Estimates only: a machine-learned model predicted what each named method would give, and no value below is a calculation or measurement. Some random noise has been added.

What does ML-predicted r2SCAN give for the relaxed work of separation (impurity left on the energetically preferred surface) of the Ru(0001)/rock salt-type TaN(001) interface with 4.2 H atoms per square nanometre (remark: not checked against measurements)? 2.96 J/m2.
Within ML-predicted r2SCAN+rVV10, the interfacial work of separation for ZnTiO3(0001) (ilmenite structure) coated with Ni(111), with 4.5 atoms/nm² of Cr at the boundary (remark: this method failed a lab check: a work of adhesion's change between two substrates) comes to 2.4 J/m².
As for the interface between In(101) and β-YF3-type YF3(111) containing F at 2.5 atoms per nm² (remark: not checked against measurements), the interfacial work of separation with ML-predicted r2SCAN comes out at about 0.59 J/m².
Next is Bi(0001) deposited over N impurities at 7.9e14 cm⁻² on rutile-type SiO2(110) (remark: not checked against measurements), where ML-predicted r2SCAN puts the interfacial work of separation (both surfaces relaxed, impurity retained by the one that binds it more strongly) at 0.03 J/m².
This section concerns the Ag(111)-on-Mo5Si3(101) (W5Si3 structure) interface carrying 8.7 atoms of Cl per square nanometre (remark: not checked against measurements), whose interfacial work of separation (both surfaces relaxed, impurity retained by the one that binds it more strongly) in ML-predicted r2SCAN is 0.6 J/m².
When the interface between Au(111) and Pd-ended PdCoO2(0001) (delafossite structure) containing O at a coverage of 0.57 ML (remark: this method has passed no lab check, and failed one on pairs that react) is treated with ML-predicted r2SCAN+rVV10, the relaxed film-substrate work of separation is about 0.83 J/m².
Q: What is the ML-predicted r2SCAN+rVV10 work of separation (relaxed separated slabs minus the joined interface, per unit area, with the impurity on its preferred side) for LaScO3(100) (orthorhombic perovskite structure) coated with W(110), with N at an areal density of 9.8 nm^-2 at the boundary (remark: this method failed a lab check: a work of adhesion's change between two substrates)? A: 1.8 J/m².
Q: What is the ML-predicted r2SCAN interfacial work of separation (both surfaces relaxed, impurity retained by the one that binds it more strongly) for the interface between RuAl(110) and bixbyite-type In2O3(110) containing Cr at a coverage of 1/2 ML (remark: not checked against measurements)? A: 2.6 J/m2.
